ML-DFT-r2SCAN predicts that the (100) surface of Sb(SO4)F3 [P213] has an ionization energy of 9.67 eV.

ML-r²SCANh predicts that GeHf2N4 [Pbam] has an electronic permittivity of 8.2.

ML-DFT-r2SCAN gives As2CdO7Sr [P-1] a hole mass of 6.1 m_e.

ML-DFT-r2SCAN predicts that Ge/Te site exchange in GeP3Te2 [Imm2] (charge: 0) has an energy to exchange two nearby atoms of 0.24 eV.

ML-r²SCAN+rVV10 with HSE06 band edges predicts that the LiGa (111) [Fd-3m]/BaSb2O6 (10-11) [P-31m] contact (remark: this method failed a lab check) has an electron barrier of 0.55 eV.

ML-DFT-r2SCAN predicts that Ge (110) covered by TiP has an interface energy of 1.37 J/m².

ML-r²SCAN+rVV10 with HSE06 band edges gives the Pt (111) [Fm-3m]/K3Sb (10-10) [P63/mmc] contact, coincidence cell 2 (remark: this method failed a lab check) an electron barrier of 0.07 eV.

ML-r²SCAN+rVV10 gives Ba2CaSe3 [Immm] (remark: without LO-TO splitting) a highest zone-center phonon of 177 cm⁻¹.

ML-r²SCAN+rVV10 with HSE06 band edges predicts that Cu3NbSe4 (100) [P-43m] on top of BaTiO3 (100) [Amm2] has a valence offset (film less substrate) of 1.46 eV.

ML-r²SCAN+U gives MnNi16O48Sn15 [R3] (300 K) an isotopically pure lattice thermal conductivity of 12.8 W/(m K).

ML-r²SCAN+rVV10 predicts that Ta2CrS6 (2L) (remark: this method failed a lab check) has a work of separation of 0.335 J/m².

ML-r²SCAN+rVV10 predicts that Fe (110)/Al-ended LiAlO2 (101) (remark: this method failed a lab check) has a work of separation of 1.90 J/m².

ML-DFT-r2SCAN gives InGaAs2 (001) covered by TiSb an interface energy of 0.37 J/m².

ML-DFT-r2SCAN predicts that K2O3Ti [Cmce] (remark: without LO-TO splitting) has a highest zone-center phonon of 857 cm⁻¹.

ML-r²SCAN+U and HSE06 gives As2BaCo2O8 [P21/c] an electronic permittivity of 3.05.

ML-r²SCAN+rVV10, without spin-orbit coupling, over all directions gives BaCa2Cl6 [P-31m] an electron effective mass of 0.79 electron masses.